Please note that all values here are machine-learned estimates of the indicated method's results, not actual calculations or measurements. Some random noise has been added.

[estimated DFT-r2SCAN] The segregation energy (final minus initial energy as the dopant leaves the semiconductor interior for the best interface site) for the TiPt8/Si(110) interface with the cobalt interstitial (remark: an idealized interface) is about -2.1 eV.
We report the estimated DFT-r2SCAN bulk-to-interface segregation energy for one silver atom in an interstitial position at the interface between TaSn2 and SiGe(001) (remark: an idealized interface) as about -2.4 eV.
Property: best-site segregation energy; system: a single antimony atom replacing Si at the interface between Sc5Si3 (Mn5Si3 type) and SiGe(001) (remark: an idealized interface); estimated DFT-r2SCAN value: about -1.33 eV.
For the Ir/Si(001) heterointerface hosting boron on the Si sublattice (remark: an idealized interface), estimated DFT-r2SCAN gives the dopant segregation energy (best interface site relative to the semiconductor interior, negative if the interface is preferred) as about -0.71 eV.
We consider an interstitial zirconium atom located at the Si(001)/Ni boundary (remark: an idealized interface), for which the estimated DFT-r2SCAN segregation energy per atom (most stable interface position minus a position inside the semiconductor) is -3.6 eV.
The entry for the Sc_i defect sitting between the ScGe film and the SiGe(001) surface (remark: an idealized interface) records the estimated DFT-r2SCAN segregation energy (dopant energy at the best interface site minus that inside the semiconductor) as -1.8 eV.
Entry for one silicon atom in place of a host Ge atom at the interface of Yb3Ge5 on Ge(001) (remark: an idealized interface): estimated DFT-r2SCAN best-site segregation energy = 0.12 eV.
As for substitutional selenium at the interface that Ge(110) forms with Lu3Si5 (remark: an idealized interface), the segregation energy per atom (most stable interface position minus a position inside the semiconductor) with estimated DFT-r2SCAN comes out at -2.3 eV.
The interface segregation energy (referenced to the dopant inside the semiconductor, negative if the best interface site attracts it) for the Bi_Si substitutional defect at the interface of Si(110) with an overlayer of ZrSi2 (remark: an idealized interface), according to estimated DFT-r2SCAN, is -1.4 eV.
For the Y/Ge(111) heterointerface hosting gallium substituting for Ge (remark: an idealized interface), the segregation energy (final minus initial energy as the dopant leaves the semiconductor interior for the best interface site) expected from estimated DFT-r2SCAN is -0.27 eV.
Estimated energy of segregation (dopant at the optimal interface site minus dopant in the semiconductor) for a substitutional carbon atom at the boundary between Si(110) and a film of Hf5Ge3 (Mn5Si3 type) (remark: an idealized interface) (estimated DFT-r2SCAN): -2.49 eV.
We report the estimated DFT-r2SCAN interfacial segregation energy (energy at the preferred interface site, taking the semiconductor interior as zero) for the Zn_Si substitutional defect at the plane of contact between YGe (CrB type) and Si(110) (remark: an idealized interface) as -1.7 eV.
